Estimates from a network trained on simulations (not simulated directly)

With ML-r2SCAN+D3, we obtain for melt-quenched amorphous Te<sub>0.29</sub>S<sub>0.71</sub> (remark: a learned potential made the glass) a formation energy per atom of 0.1 eV/atom. With ML-r2SCAN+rVV10 with HSE06 band edges, we obtain for Pnma Tl2BeF4(001) on F-43m InP(110) a hole barrier from Tl<sub>2</sub>BeF<sub>4</sub> into InP of -2.4 eV. With ML-r2SCAN+rVV10, we obtain for Pm-3m CsCl(110) on F-43m GaP(111)B (remark: this method failed a lab check) a work of separation of 0.4 J/m^2. Calculations on the (100) surface of Pr3NS3 [Pnma] (from the bulk band edges) with ML-HSE (remark: 4f levels left out) yield a valence band maximum below the vacuum level of 5.3 eV. Calculations on the (001) trirutile Li<sub>2</sub>GeF<sub>6</sub> surface with ML-r2SCAN+rVV10 yield a valence band maximum below the vacuum level of 8.9 eV. With ML-r²SCAN, we obtain for the (10-1) RbLiCd<sub>3</sub>O<sub>4</sub> surface [Cm, No. 8] an E<sub>surf</sub> of 0.7 J/m^2. Calculations on a tellurium atom occupying an antimony lattice site (Te<sub>Sb</sub>) in Rb<sub>2</sub>BaCd<sub>2</sub>AgSb<sub>3</sub> [Pnma, No. 62] (growth conditions giving the lowest defect formation energy) with ML-r2SCAN+rVV10 with HSE06 band edges (remark: further charges may be stable) yield a formation energy with the Fermi level at midgap of 1.0 eV. Calculations on K<sub>3</sub>In<sub>3</sub>Ge<sub>12</sub>Si<sub>8</sub> [Pm-3n, No. 223] with ML-r²SCAN yield a formation energy from the elements of -0.1 eV/atom. With ML-r2SCAN+rVV10 with HSE06 band edges, we obtain for P-6m2 WN(0001) on F-43m AlAs(110) (remark: this method failed a lab check) a barrier height Φ<sub>Bn</sub> of 0.6 eV. Calculations on Mg4S2N [I41/amd] with ML-r²SCAN (remark: without LO-TO splitting) yield a highest phonon wavenumber at q = 0 (without LO–TO splitting) of 541 cm^-1. Calculations on the ZnPtF<sub>6</sub>(01-12) (R-3)/LaNbO<sub>4</sub>(110) (C2/c) heterojunction with ML-r2SCAN+rVV10 with HSE06 band edges yield a hole barrier from ZnPtF<sub>6</sub> into LaNbO<sub>4</sub> of -2.6 eV. Calculations on amorphous S85Sc15 oxynitride with 17% N with ML-r²SCAN (remark: a learned potential made the glass) yield a predicted band gap E<sub>g</sub> including band-tail states of 3.2 eV.